Formula	Symmetry	System	Theory	Result
NiIrF6	P-31c	at 300 K	ML-r²SCAN+U	isotopically pure lattice thermal conductivity 8 W/(m K)
Cu6GeMoS8	P6_3mc	absolute temperature 300 K	ML-DFT-r2SCAN	isotopically pure lattice thermal conductivity 6 W/(m K)
Be3WN4	Pmc2_1	absolute temperature 300 K	ML-DFT-r2SCAN	isotopically pure lattice thermal conductivity 37 W/(m K)
Sr(AsF6)F	P-1	absolute temperature 300 K	ML-DFT-r2SCAN	isotopically pure lattice thermal conductivity 0.9 W/(m K)
Ag2BeGeTe4	I-4	absolute temperature 300 K	ML-DFT-r2SCAN	isotopically pure lattice thermal conductivity 1.7 W/(m K)
AsSe	P-6m2	-	ML-r²SCAN+rVV10	mean lattice thermal conductivity with one isotope of each element at 300 K by the Boltzmann equation in r2SCAN 1.9 W/(m K)
MgV2O6	Pnma	-	ML-DFT-r2SCAN	mean lattice thermal conductivity with one isotope of each element at 300 K by the Boltzmann equation in r2SCAN 5 W/(m K)
NASICON-type RbSn2(PO4)3	-	absolute temperature 300 K	ML-r²SCAN+U	isotopically pure lattice thermal conductivity 2.0 W/(m K)
LaCuOSe	P4/nmm	at 300 K	ML-r²SCAN+U	isotopically pure lattice thermal conductivity 2.1 W/(m K)
LiAsCr4O8	F-43m	absolute temperature 300 K	ML-DFT-r2SCAN	isotopically pure lattice thermal conductivity 23 W/(m K)
Gd2O(SeO3)2	P42/ncm	at 300 K	ML-DFT-r2SCAN	isotopically pure lattice thermal conductivity 2.4 W/(m K)
RuTaO5	P2/m	absolute temperature 300 K	ML-DFT-r2SCAN	isotopically pure lattice thermal conductivity 12 W/(m K)
CsKSb	Pnma	-	ML-r²SCAN+rVV10	mean lattice thermal conductivity with one isotope of each element at 300 K by the Boltzmann equation in r2SCAN 0.4 W/(m K)
Rb2TlNpO6	I4/mmm	-	ML-DFT-r2SCAN	mean lattice thermal conductivity with one isotope of each element at 300 K by the Boltzmann equation in r2SCAN 2.6 W/(m K)
LiBiO3	Pccn	-	ML-r²SCAN+rVV10	mean lattice thermal conductivity with one isotope of each element at 300 K by the Boltzmann equation in r2SCAN 4 W/(m K)
Ba4CaTiNb2O12	P6_3mc	-	ML-r²SCAN+rVV10	mean lattice thermal conductivity with one isotope of each element at 300 K by the Boltzmann equation in r2SCAN 1.7 W/(m K)
Li2GaBS4	I-4	-	ML-r²SCAN+rVV10	mean lattice thermal conductivity with one isotope of each element at 300 K by the Boltzmann equation in r2SCAN 13 W/(m K)
FeScF5	C2/c	at 300 K	ML-r²SCAN+U	isotopically pure lattice thermal conductivity 2.7 W/(m K)
Na3Zn7TlMg6Sb10	R3c	temperature: 300	ML-DFT-r2SCAN	mean lattice thermal conductivity with one isotope of each element at 300 K by the Boltzmann equation in r2SCAN 0.7 W/(m K)
ScSeO4	Pc	absolute temperature 300 K	ML-DFT-r2SCAN	isotopically pure lattice thermal conductivity 1.9 W/(m K)
Ga5AsP4	P2_1	temperature: 300	ML-r²SCAN+rVV10	mean lattice thermal conductivity with one isotope of each element at 300 K by the Boltzmann equation in r2SCAN 54 W/(m K)
Li2P3	C2/m	at 300 K	ML-r²SCAN+rVV10	isotopically pure lattice thermal conductivity 2.4 W/(m K)
CaMgCdO3	Cmcm	absolute temperature 300 K	ML-DFT-r2SCAN	isotopically pure lattice thermal conductivity 6 W/(m K)
Rb6AlGaTe3S3	P2_1/c	-	ML-DFT-r2SCAN	mean lattice thermal conductivity with one isotope of each element at 300 K by the Boltzmann equation in r2SCAN 0.31 W/(m K)
CaSe	Fm-3m	temperature: 300	ML-r²SCAN+rVV10	mean lattice thermal conductivity with one isotope of each element at 300 K by the Boltzmann equation in r2SCAN 22 W/(m K)
TlSb3Se5	C2/m	temperature: 300	ML-DFT-r2SCAN	mean lattice thermal conductivity with one isotope of each element at 300 K by the Boltzmann equation in r2SCAN 0.5 W/(m K)
Mg5PtSe4S3	I-4	absolute temperature 300 K	ML-r²SCAN+rVV10	isotopically pure lattice thermal conductivity 4 W/(m K)
Y8Al7In4Ga5O36	P2/m	-	ML-DFT-r2SCAN	mean lattice thermal conductivity with one isotope of each element at 300 K by the Boltzmann equation in r2SCAN 6 W/(m K)
BaCdO2	Pnma	-	ML-DFT-r2SCAN	mean lattice thermal conductivity with one isotope of each element at 300 K by the Boltzmann equation in r2SCAN 4 W/(m K)
K2WO2F4	P2_1/m	-	ML-DFT-r2SCAN	mean lattice thermal conductivity with one isotope of each element at 300 K by the Boltzmann equation in r2SCAN 0.8 W/(m K)
K2Zn(C2O4)2	P2	absolute temperature 300 K	ML-DFT-r2SCAN	isotopically pure lattice thermal conductivity 0.9 W/(m K)
Ag2HgS2	P2_1/c	absolute temperature 300 K	ML-r²SCAN+rVV10	isotopically pure lattice thermal conductivity 0.5 W/(m K)